FeLa<sub>3</sub>NSe in P2<sub>1</sub>/m, monoclinic | ML-r2SCAN+rVV10 | unscreened free-electron (Drude) plasma energy: 1.45 eV